{"compound": "Rh6TaAu", "space_group": "P4/mmm", "method": "ML-r²SCAN", "intraband plasma frequency [eV]": 5.44}
{"compound": "MnSO4 (112) surface", "space_group": "Cmcm", "system": "from the bulk band edges", "method": "ML-r2SCAN+U", "IP [eV]": 7.50}
{"compound": "I-42d CuGaSe2(101) with a R32 Ni3Se2(10-11) overlayer", "method": "ML-r2SCAN+rVV10", "remark": "this method failed a lab check", "work of separation W_sep [J m⁻²]": 0.63}
{"compound": "Im-3m K(100) with an Im-3m Na(100) overlayer", "method": "ML-r2SCAN+rVV10", "remark": "this method failed a lab check", "work of separation W_sep [J m⁻²]": 0.27}
{"compound": "SrSHI", "space_group": "P2_1/m", "method": "ML-r2SCAN+rVV10", "remark": "without LO-TO splitting", "highest optical phonon frequency at Γ [cm^-1]": 2660}
{"compound": "MnLaNO6 (11-20) surface", "space_group": "P312", "system": "from the bulk band edges", "method": "ML-HSE06", "IP [eV]": 7.99}
{"compound": "non-crystalline Si29Sb31Te40", "method": "ML-r2SCAN+rVV10", "remark": "a learned potential made the glass", "dens. [g/cm3]": 4.95}
{"compound": "IrTe2 on top of BP(001)", "method": "ML-r²SCAN", "interfacial energy [J m⁻²]": 0.96}
{"compound": "Sc2Si2O7", "space_group": "Fd-3m", "system": "C-on-O substitution (C_O)", "method": "ML-r2SCAN with HSE06 band edges", "remark": "further charges may be stable", "(0/+1) thermodynamic transition level above the valence band edge [eV]": 2.78}
{"compound": "a-Co68Hf20Nb12", "method": "ML-r²SCAN", "remark": "a learned potential made the glass", "dens. [g/cm3]": 10.66}
{"compound": "melt-quenched amorphous aluminum hafnium potassium oxide (Al0.45Hf0.37K0.18O1.505)", "method": "ML-r2SCAN+rVV10", "remark": "a learned potential made the glass", "tensile modulus [GPa]": 104}
{"compound": "CuZr3Si2S2 (10-11) surface", "space_group": "R-3m", "method": "ML-r²SCAN", "work function φ [eV]": 4.01}
{"compound": "CrTaSe4", "space_group": "Pbcm", "method": "ML-r²SCAN", "shear modulus [GPa]": 18.6}
{"compound": "AlZn6Sr12", "space_group": "Im-3", "method": "ML-r²SCAN", "shear modulus [GPa]": 10.5}
{"compound": "TiCdO3", "space_group": "P-1", "method": "ML-r2SCAN and HSE06", "ion-clamped dielectric constant": 3.95}
{"compound": "La2ZrSi2", "space_group": "Ima2", "method": "ML-r²SCAN", "bulk modulus B0 [GPa]": 73}